Machine-learning estimates, not calculations

Within ML-estimated HSE06, interstitial Cr next to interstitial Mn in diamond-cubic Ge in Fd-3m is found to have a binding energy of the complex formed via Cr_i(+1) + Mn_i(+1) → Cr_i–Mn_i(+2) of 0.54 eV.